Surrogate-model predictions

hexagonal TaB<sub>2</sub>(10-12)/B2 HoHg(110); ML-predicted r2SCAN+rVV10; W<sub>sep</sub>: 3.2 J/m²
Ccce AuSn4(001) on Fm-3m NaH(100); ML-predicted r2SCAN+rVV10 (remark: this method failed a lab check: work of separation); W<sub>sep</sub>: 0.4 J/m²
rhombohedral PtTe(0001)/face-centered cubic Au(110); ML-predicted r2SCAN+rVV10; W<sub>sep</sub>: 1.3 J/m²
Pd(111) on a Sb<sub>2</sub>O<sub>3</sub>(100) substrate; ML-predicted r2SCAN+rVV10 (remark: this method failed a lab check: a work of adhesion's change between two substrates); W<sub>sep</sub>: 0.9 J/m²
cubic Ir(100)/ilmenite-type CaSnO<sub>3</sub>(10-14); ML-predicted r2SCAN+rVV10 (remark: this method failed a lab check: work of separation); W<sub>sep</sub>: 2 J/m²
tetragonal CoSn<sub>2</sub>(110)/cubic Fe(110); ML-predicted r2SCAN+rVV10; W<sub>sep</sub>: 2.9 J/m²
hexagonal NbB<sub>2</sub>(11-20)/tetragonal Ba<sub>4</sub>As<sub>2</sub>O(001); ML-predicted r2SCAN+rVV10 (remark: this method failed a lab check: work of separation); W<sub>sep</sub>: 1.7 J/m²
orthorhombic Ta<sub>5</sub>B<sub>6</sub>(010)/cubic Li<sub>2</sub>AgSb(100); ML-predicted r2SCAN+rVV10 (remark: this method failed a lab check: work of separation); W<sub>sep</sub>: 2.2 J/m²
cubic HfW<sub>2</sub>(110)/cubic CdTe(110); ML-predicted r2SCAN+rVV10 (remark: this method failed a lab check: work of separation); W<sub>sep</sub>: 2.1 J/m²
Pm-3n Mo3Ge(100) on Pm-3m ZrRu(100); ML-predicted r2SCAN+rVV10; W<sub>sep</sub>: 4.6 J/m²
Pm-3m HoHg(110) on R-3c NaNO3(11-20); ML-predicted r2SCAN+rVV10 (remark: this method failed a lab check: work of separation); W<sub>sep</sub>: 1.8 J/m²
cubic BaF<sub>2</sub>(110)/cubic FeSi(110); ML-predicted r2SCAN+rVV10; W<sub>sep</sub>: 0.6 J/m²
monoclinic NbSb<sub>2</sub>(20-1)/orthorhombic GdAlO<sub>3</sub>(001); ML-predicted r2SCAN+rVV10 (remark: this method failed a lab check: work of separation); W<sub>sep</sub>: 0.5 J/m²
Fm-3m LaSb(100) on Im-3m Cr(100); ML-predicted r2SCAN+rVV10; W<sub>sep</sub>: 1.5 J/m²
cubic CoSi<sub>2</sub>(111)/CdI2-type PdTe<sub>2</sub>(0001); ML-predicted r2SCAN+rVV10; W<sub>sep</sub>: 1 J/m²
F-43m NiMnSb(100) on I4/mcm Ta2Si(101); ML-predicted r2SCAN+rVV10; W<sub>sep</sub>: 4 J/m²
B2 TmTl(100)/cubic PbSe(100); ML-predicted r2SCAN+rVV10 (remark: this method failed a lab check: work of separation); W<sub>sep</sub>: 1.9 J/m²
cubic NbO(110)/cubic KBr(100); ML-predicted r2SCAN+rVV10 (remark: this method failed a lab check: work of separation); W<sub>sep</sub>: 0.4 J/m²
Fm-3m TiN(100) on P-3m1 Ta2C(10-10); ML-predicted r2SCAN+rVV10; W<sub>sep</sub>: 3.5 J/m²
cubic ZrRu(110)/monoclinic Ir<sub>4</sub>Si<sub>5</sub>(10-1); ML-predicted r2SCAN+rVV10; W<sub>sep</sub>: 3.8 J/m²
Pnma FeB(210) on Pm-3m HoHg(110); ML-predicted r2SCAN+rVV10; W<sub>sep</sub>: 2.7 J/m²
P-3m1 NiTe2(0001) on P4/mmm NbRu(110); ML-predicted r2SCAN+rVV10; W<sub>sep</sub>: 2.5 J/m²
hexagonal GaS(0001)/loellingite FeAs<sub>2</sub>(001); ML-predicted r2SCAN+rVV10; W<sub>sep</sub>: 0.7 J/m²
Pnma MgB4(101) on R-3m RbTbSe2(10-14); ML-predicted r2SCAN+rVV10; W<sub>sep</sub>: 1.4 J/m²
trigonal Ni<sub>2</sub>In<sub>3</sub>(0001)/orthorhombic GeSe(100); ML-predicted r2SCAN+rVV10 (remark: this method failed a lab check: work of separation); W<sub>sep</sub>: 0.8 J/m²
Re(0001) on KBr(001) (rock salt structure); ML-predicted r2SCAN+rVV10 (remark: this method failed a lab check: a work of adhesion's change between two substrates); W<sub>sep</sub>: 0.5 J/m²
cubic ScSb(100)/hexagonal Zr(10-11); ML-predicted r2SCAN+rVV10; W<sub>sep</sub>: 2.5 J/m²
P42/mnm CrO2(100) on P-3m1 CaCd2Sb2(10-11); ML-predicted r2SCAN+rVV10 (remark: this method failed a lab check: work of separation); W<sub>sep</sub>: 1.2 J/m²
orthorhombic Ti<sub>6</sub>Ge<sub>5</sub>(110)/cubic Laves phase LuIr<sub>2</sub>(111); ML-predicted r2SCAN+rVV10; W<sub>sep</sub>: 4.4 J/m²
tetragonal PbF<sub>4</sub>(001)/cubic CsPbBr<sub>3</sub>(100); ML-predicted r2SCAN+rVV10; W<sub>sep</sub>: 0.7 J/m²
cubic ZnS(100)/tetragonal SrMoO<sub>4</sub>(001); ML-predicted r2SCAN+rVV10; W<sub>sep</sub>: 0.8 J/m²
L12 NbRh<sub>3</sub>(100)/tetragonal BaTiO<sub>3</sub>(100); ML-predicted r2SCAN+rVV10 (remark: this method failed a lab check: work of separation); W<sub>sep</sub>: 3.4 J/m²